Crystal, Space group, Method, Predicted band gap Eg [eV]
C24H24MnN6O8S2, P-1, ML-DFT-HSE06, 2.72
Cs4CdSF4, Cmc21, ML-DFT-HSE06, 2.99
Al2MnNaAsSe3O4, P21/c, ML-DFT-HSE06, 2.29
Li4Mg3Tl2Zn6Se12, P-1, ML-DD-r2SCANH with spin-orbit coupling, 2.93
CeRb2O3, Cmc21, ML-DFT-HSE06, 4.20
Mg2V3Zn4Bi3O18, P21/m, ML-DFT-HSE06, 4.20
Cs2MgF4, I4/mmm, ML-DD-RSH-CAM with spin-orbit coupling, 10.99
Ta5Sc3Y2O20, P21/c, ML-GW (G0W0@r2SCAN), 5.59
CoTiLa2Cs4S7, Pnnm, ML-DFT-HSE06, 1.95
Si5MgGe9O24, Cm, ML-DFT-HSE06, 4.70
Ruddlesden-Popper Mn2K3F7, -, ML-DFT-HSE06, 4.99
Zr6IrRe2, Pmmn, ML-DFT-HSE06, 0.00